# Learned estimates of DFT results for possibly hypothetical materials (not calculations)

ML-r2SCAN+rVV10 and HSE06 predicts that CuC2Te2O6F6 [P-1, #2] has an electronic contribution to the dielectric constant of 2.79.
ML-HSE06 gives K3GeSe3 [C2/m, #12] an electronic contribution to the dielectric constant of 4.04.
ML-HSE06 predicts that Cd(PO3)2 [Pa-3] has an electronic contribution to the dielectric constant of 2.51.
ML-r²SCAN predicts that NaTaO3 (sodium metatantalate) [R3c, #161] has a high-frequency dielectric constant ε_∞ (r2SCAN) of 4.57.
ML-HSE06 predicts that LiBi3S5 [P-1] has an electronic contribution to the dielectric constant of 10.2.
ML-r²SCAN gives UBi2NaS6 [C2/c, #15] a high-frequency dielectric constant ε_∞ (r2SCAN) of 7.71.
ML-r²SCAN predicts that ZnBeTh2SrTe7 [P21, #4] has a high-frequency dielectric constant ε_∞ (r2SCAN) of 8.8.
ML-HSE06, on the structure from r2SCAN gives PbSnTcTi2NaO10 [C2, #5] a HSE06 electronic dielectric constant of 5.61.
ML-r2SCAN and r2SCAN+rVV10 gives AlNaSe2S8 [P222, #16] an electronic contribution to the dielectric constant of 4.18.
ML-HSE06 predicts that Cr2ScLaS6 [P-4m2, #115] has an electronic contribution to the dielectric constant of 8.5.
ML-r²SCAN predicts that Hf3SeS5 [P31m, #157] has an electronic contribution to the dielectric constant of 7.62.
ML-r2SCAN and HSE06 gives Re2MgCa3P2O13 [P1, #1] an electronic contribution to the dielectric constant of 3.48.
ML-r2SCAN+U predicts that Mo5TeO18 [P-3] has an electronic contribution to the dielectric constant of 5.46.
ML-HSE06 predicts that Zn4Mg3Gd16BaO32 [P1, #1] has an electronic contribution to the dielectric constant of 3.83.
ML-HSE06 predicts that spinel MgTm2Se4 has an electronic contribution to the dielectric constant of 5.50.
ML-r²SCAN predicts that FrAtCl2 [R-3m, #166] has a high-frequency dielectric constant ε_∞ (r2SCAN) of 3.30.
ML-HSE06 predicts that Ag3Cu9RaP32 [P4/mmm, #123] has an electronic contribution to the dielectric constant of 10.6.
ML-HSE06 gives CuCdBS3 [Cc] an electronic contribution to the dielectric constant of 6.05.
ML-r2SCAN and HSE06 gives LaTiBi2ClF12 [P21/m] an electronic contribution to the dielectric constant of 2.94.
ML-r²SCAN gives SnSr4Te2Se8 [P3c1, #158] a high-frequency dielectric constant ε_∞ (r2SCAN) of 8.02.
ML-HSE06 predicts that Cu2HgSiSe4 [P21/c] has an electronic contribution to the dielectric constant of 8.3.
ML-r²SCAN predicts that BeKCsGeTe4 [I-42m, #121] has a high-frequency dielectric constant ε_∞ (r2SCAN) of 6.21.
ML-r²SCAN predicts that MgBeSi2P4 [I-4] has an electronic contribution to the dielectric constant of 8.3.
ML-r²SCAN predicts that Ga2Cd4Zn3Te7S3 [P21/c, #14] has a high-frequency dielectric constant ε_∞ (r2SCAN) of 7.37.
ML-r2SCAN+U+rVV10 and HSE06 predicts that MnMg2Br6 [P-31m, #162] has an electronic contribution to the dielectric constant of 3.40.
ML-r²SCAN predicts that PbSr2GeS4 [Cm, #8] has a high-frequency dielectric constant ε_∞ (r2SCAN) of 7.02.
ML-r2SCAN+U and HSE06 gives MoZrCa2O6 [P21/c, #14] an electronic contribution to the dielectric constant of 4.71.
ML-r²SCAN predicts that MgCuSi2O6 [C2/c, #15] has an electronic contribution to the dielectric constant of 3.23.
ML-HSE06 gives Bi2Mg2Ba [Fddd, #70] an electronic contribution to the dielectric constant of 11.2.
ML-r2SCAN and r2SCAN+rVV10 predicts that CdBeTe2 [P-4m2, #115] has an electronic contribution to the dielectric constant of 7.38.
ML-r²SCAN predicts that HfSrF6 [R-3, #148] has a high-frequency dielectric constant ε_∞ (r2SCAN) of 1.98.
ML-HSE06 gives Lu2CaSrS2O3 [P21, #4] an electronic contribution to the dielectric constant of 4.26.